Li₃ZnNiAu₂ [No. 148] / ML-r2SCAN / plasma frequency 4.69 eV
Ti₃Mn₄Ga₃Mo₂Rh₄ [No. 119] / ML-r2SCAN / plasma energy in r2SCAN 2.09 eV
Ba₂AgSn₃ [No. 69] / ML-r2SCAN / plasma frequency 1.25 eV
Pt₅Zn₄Au [No. 123] / ML-r2SCAN / plasma frequency 6.98 eV
Al₆Au₂NO [No. 225] / ML-r2SCAN / plasma frequency 4.49 eV
Sr₂CaLa₉Tl₆ [No. 119] / ML-r2SCAN / plasma frequency 1.31 eV
Zr₂YCu [No. 99] / ML-r2SCAN / plasma frequency 3.32 eV
Sr11Ca6Hf3Cr3 [Fm-3m] / ML-r2SCAN / plasma frequency 1.45 eV
Cu₅Au₆Zn [No. 10] / ML-r2SCAN / plasma frequency 8.02 eV
Hf2TiNi3 [Pmmn] / ML-r2SCAN / plasma frequency 3.13 eV
VMn₂Co₃Ge₂Si [No. 38] / ML-r2SCAN / plasma frequency 2.51 eV
VCu₅SiSb [No. 65] / ML-r2SCAN / plasma frequency 3.03 eV
ZrS [P63/mmc] / ML-r²SCAN+D4, from the Fermi surface / mean plasma frequency 3.50 eV
LiZn₆Al [No. 225] / ML-r2SCAN / plasma energy in r2SCAN 8.68 eV
Pt₁₅VSe₁₆ [No. 42] / ML-r2SCAN / plasma frequency 1.25 eV
Ti₁₆NiRh₄Au₃ [No. 123] / ML-r2SCAN / plasma frequency 2.95 eV
Ti2MnFe3 [P63/mmc] / ML-r2SCAN / plasma frequency 2.81 eV
ThCu₃ [No. 221] / ML-r2SCAN / plasma frequency 4.89 eV
Sc₆MgAl [No. 123] / ML-r2SCAN / plasma frequency 2.31 eV
Ba₄AuZn₃ [No. 25] / an ML model of the bands' velocities (r²SCAN, with PBEsol's spin-orbit correction) / plasma energy in r2SCAN 2.72 eV
GaSiMoRh [No. 59] / ML-r2SCAN / plasma frequency 3.43 eV
SrRu₅Ni₂ [No. 55] / ML-r2SCAN / plasma frequency 3.54 eV
AuMn [Cmcm] / ML-r2SCAN / plasma frequency 5.14 eV
Ti3Fe2Co [P-3m1] / ML-r2SCAN / plasma frequency 4.16 eV